Calculated results with some random noise added

formula; space group; case; theory; binding energy of the complex (> 0 is attractive) for neutral defects [eV]
monoclinic hafnium(IV) oxide; No. 14; O-site vacancy complexed with Y at the Hf position (V_{O}–Y_{Hf}); approximate HSE06; 4.06